Estimates, from a fitted model

compound | ML-estimated hardness [GPa]
NaBr0.04Cl0.96, 0.178
SrPr3B12C6, 14.9
LaAl4Si2Os, 6.7
La3CuSnSe7, 3.41
barium diselenite, 2.09
Ta5Ge3, 9.3
SrMg(CO3)2, 3.76
dysprosium monoselenide, 2.35